These notes report only estimates from a machine-learned model of what the named methods would give, not calculations or measurements. Some random noise has been added.

Surrogate HSE06 predicts the complex binding energy (sum of the two neutral formation energies minus that of the neutral pair) for bulk 2H-WS2 containing an interstitial Ru atom and substitutional Cr on the W site as nearest neighbours to be 1.0 eV.
Modelling H occupying one N site directly beside the Mn_i defect in GaN with surrogate HSE06, one finds that the neutral complex binding energy is 3.1 eV.
For an empty Zn lattice site adjacent to the Re_In substitutional defect in InGaZnO4 (P2/m), we find the surrogate HSE06 defect-pair binding energy (all species neutral, positive for attraction) to be 2.5 eV.
Surrogate HSE06 puts the neutral binding energy (referenced to the two isolated neutral defects, positive if pairing is favoured) for the nearest-neighbour pair of interstitial S and Te substituting for O in anatase TiO2 at about 1.5 eV.
We report the surrogate HSE06 complex binding energy (sum of the two neutral formation energies minus that of the neutral pair) for the Te-on-N substitution and one P atom in place of a host N atom side by side in β-Si3N4 as 1.4 eV.
According to surrogate HSE06, the pair stabilization energy (energy saved by combining two neutral defects into a neutral complex) for the Li interstitial directly beside O substituting for Se in zinc-blende ZnSe equals 1.04 eV.
For the neutral binding energy (referenced to the two isolated neutral defects, positive if pairing is favoured) of InGaZnO4 with the Sb_O substitutional defect sitting right next to the V_Zn defect, surrogate HSE06 yields 5.3 eV.
Within the surrogate HSE06 approximation, the pair binding strength (energy by which the neutral pair lies below its separate neutral constituents) for one Zr atom in an interstitial position as a nearest neighbour of a single F interstitial in wurtzite GaN takes the value 4.2 eV.
We report the surrogate HSE06 binding energy (energy released when two neutral defects form a neutral pair) for the 1NN complex of substitutional Sr on the N site with C at a site normally held by O in Si2N2O as about 0.0 eV.
